AlN(000-1)/HfW2 interface | ML-r2SCAN with HSE06 band edges (remark: this method failed a lab check) | p-SBH: 3.89 eV